Neural-network predictions for known or invented materials (not simulated directly)

With ML-r2SCAN+rVV10, we obtain for the (001) KTl2PaS4 surface (P2/m, #10) an ionisation energy of 4.31 eV.
Calculations on Sb(Fe) in ferric fluoride (P21/m, #11) with ML-r2SCAN+rVV10 with HSE06 band edges (remark: further charges may be stable) yield an E(0/+1) - E_VBM of 3.16 eV.
With ML-r2SCAN+rVV10, we obtain for the (001) surface of C12H8Cl2CoN4S2 (P-1) a surface energy of 0.13 J m⁻².
With ML-r2SCAN+rVV10, we obtain for LaYSe3 (Pnma, #62) (temperature: 300) an average lattice thermal conductivity κL at 300 K without isotope scattering (Boltzmann transport equation, r2SCAN) of 1.86 W/m-K.